Estimates, from a fitted model

compound | ML-estimated energy of formation [eV/at.]
Fe3 Ta5: -0.10
Cs2 Pd3 S2: -0.74
Eu1 Mo1 Se4: -1.00
Ca2 O4 Ti1: -3.43
N2 O3 Sm4: -2.88
Au2 Ca9 O12: -2.66
Hf0.04Zr0.96I3.23: -1.11
F1 Sn2: -1.09
As2 H6: 0.13
Ba2 Bi1 Cu3 O7: -1.64
Ga1 Nd3 O8 Se1 Yb2: -3.34
Li4 O17 V6: -2.41
BiTe0.45S0.55: -0.26
Cl1 O1 Rh1: -0.87
Rb1.94Te0.06WCl6: -1.63
Mo24 Nd1 Pd1 V3: 0.00